At the ML-r²SCAN level, the (100) surface plane of CaSc4Ag5 intermetallic (space group P4/mmm) shows a surface energy γ of 1.26 J/m^2.

According to ML-r²SCAN, Ni5Cu3 intermetallic (space group I4/mmm) has a shear modulus of 81 GPa.

At the ML-r²SCAN level, CaAs2Se4 (space group R-3m) shows an ion-clamped dielectric constant (r²SCAN) of 14.6.

At the ML-r²SCAN level, AuAlV4S8 (gold aluminum vanadium sulfide) (space group F-43m) (remark: without LO-TO splitting) shows a maximum zone-center phonon frequency (no LO-TO splitting) of 433 cm⁻¹.

According to ML-r²SCAN, CuCd(AsO4)(OH) (space group Pnma) has a bulk modulus K of 89 GPa.

According to ML-r²SCAN, silver sodium nitrite (space group Fdd2) has a low-frequency dielectric constant of 6.13.

At the ML-HSE06 level, FrScO2 (francium scandium oxide) (space group Cmcm) shows a predicted E_gap of 4.71 eV.

According to ML-r²SCAN, Ta2Al2ZnRh intermetallic (space group Fm-3m) has a shear modulus of 97 GPa.

According to ML-r²SCAN, Sr3Ca2Mg5O10 (strontium calcium magnesium oxide) (space group R-3m) (remark: without LO-TO splitting) has a maximum zone-center phonon frequency (no LO-TO splitting) of 630 cm⁻¹.

According to ML-r2SCAN with hybrid band edges, amorphous SiTiO4 in contact with 4H-SiC (remark: a learned potential made the glass; this method failed a lab check) has an electron barrier height of 0.63 eV.

According to ML-HSE06 + SOC, In0.875Ga0.125As0.875Sb0.125/GaAs0.25P0.75 on GaSb(110) (remark: this method failed a lab check) has a CBO (GaAs0.25P0.75 relative to In0.875Ga0.125As0.875Sb0.125) of 0.12 eV.

According to ML-r²SCAN, the amorphous SiO2/HfO2 interface modified by an oxide layer of 75 at.% Sc and 25 at.% Ti on a cation basis (remark: a learned potential made the glass; this method failed a lab check; the HfO2 is largely crystalline) has a threshold-voltage change (ΔVTH) of -0.080 V.

At the ML-HSE06 level, Ag2GaBO4 (space group P4_2/mcm) shows a predicted E_gap of 1.96 eV.

At the ML-r²SCAN level, YLu7Sc3CuS12O5 (space group P2_1/c) (remark: without LO-TO splitting) shows a maximum zone-center phonon frequency (no LO-TO splitting) of 586 cm⁻¹.

According to ML-HSE06, on the structure from r2SCAN, lead pyrotantalate (space group C2/c) has an ε_inf of 5.20.

According to ML-r2SCAN+rVV10, amorphous Ge0.14Sb0.41Te0.45 (remark: a learned potential made the glass) has an elastic modulus of 24.4 GPa.